Estimates, from a fitted model

# ML-estimated Debye temperature [K]; ML-estimated highest optical phonon frequency [cm⁻¹]; ML-estimated heat conductivity [W/(cm K)]; ML-estimated melting temperature [K]
Ru0.61Au0.39 is 330, 234, 0.452, 1700
Ba4Co2O12Si3 is 390, 969, 0.0237, 1900
Na0.09Li0.21TaS2 is 250, 441, 0.0243, 1600
In2Sb is 130, 111, 0.256, 500
B2Ce3Fe2N3 is 400, 809, 0.0491, 1900
TbGe2Pd1.8Pt0.2 is 270, 260, 0.184, 1600
Bi3Ni2Os6Si4 is 230, 456, 0.075, 1400
AgCu4Pr is 260, 250, 0.233, 1200